Surrogate-model predictions for real and hypothetical materials (not simulated directly)

We ran ML-r2SCAN on Rh2Pt7Nb2TiTa (space group P-62m) and found that its highest plasma frequency ωp in any direction is 2.91 eV.
When ZrYSi (space group Pbca) is calculated with ML-r2SCAN, the Poisson's ratio ν is 0.252.
We ran ML-r2SCAN on Lu3Fe6Co9Cu4Si3 (space group I4mm) and found that its single-crystal elastic constant C13 is 112 GPa.
When a (100)-oriented surface of CrAsTe (space group Pca2_1) is calculated with ML-r2SCAN, the estimated energy gap at the surface is 0.40 eV.